Estimated by a model fitted to DFT

| formula | symmetry | case | functional | result |
|---|---|---|---|---|
| m-HfO2 | - | K_Hf substitutional defect paired with substitutional P on the Hf site at nearest-neighbour distance | ML-HSE06 | pair binding energy for a Fermi level at the conduction band's bottom -0.84 eV |
| SiC | P63mc | migration of interstitial magnesium, 4H, charge +2 | ML-estimated HSE06 | migration barrier 2.41 eV |